# Predictions of a model fitted to DFT (not first-principles results)

| crystal | space group | functional | interband ε2 (2 eV) |
|---|---|---|---|
| tetragonal Nb₂Ru₃Zn | P4/mmm, tetragonal | ML-r²SCAN | 33.3 |